Estimated by a model fitted to DFT

Compound	Method	Remark	Result
ruthenium(0001) on top of B-terminated ditantalum boride (001) (CuAl2 structure)	ML-r2SCAN+rVV10	this method has passed no lab check, and failed one on pairs that react	work of separation (WoS) 5.5 J/m2
film of Fm3̄m zirconium nitride (100) on Pm3̄m LaPb₃(100)	ML-r2SCAN+rVV10	-	work of interfacial separation 1.3 J/m2
I4/mcm CuAl2(101) on P-3m1 Ho2O2Se(01-11)	ML-r2SCAN+rVV10	this method failed a lab check: work of separation	work of interfacial separation 1.2 J/m2
film of Pm3̄m TmIn₃(100) on I4₁/amd scandium phosphate (110)	ML-r2SCAN+rVV10	this method failed a lab check: work of separation	work of interfacial separation 0.9 J/m2
film of P6₃/mmc technetium(101̄0) on P6₃/mmc manganese bismuth (101̄0)	ML-r2SCAN+rVV10	-	work of interfacial separation 2.6 J/m2
film of I4/mcm dicobalt boride (101) on F4̄3m cadmium sulfide (110)	ML-r2SCAN+rVV10	this method failed a lab check: work of separation	work of interfacial separation 1.4 J/m2
Fm-3m CaS(100) on P42/mnm MgF2(100)	ML-r2SCAN+rVV10	-	work of interfacial separation 0.4 J/m2
Os(0001) on ReB2(10−10) (rhenium diboride structure)	ML-r2SCAN+rVV10	this method has passed no lab check, and failed one on pairs that react	work of separation (WoS) 5.2 J/m2
film of I4̄ trinickel phosphide (100) on R32 nickel subsulfide (101̄1)	ML-r2SCAN+rVV10	-	work of interfacial separation 2.2 J/m2
Pbcn Mo2C(101) on Fm-3m Ir(110)	ML-r2SCAN+rVV10	-	work of interfacial separation 4.9 J/m2
Al(001) on Ti-ended Ti2AlN(0001) (211 MAX structure)	ML-r2SCAN+rVV10	this method has passed no lab check, and failed one on pairs that react	work of separation (WoS) 4.1 J/m2
film of Fm3̄m lead(111) on P6₃22 nickel nitride (112̄1)	ML-r2SCAN+rVV10	-	work of interfacial separation 2.3 J/m2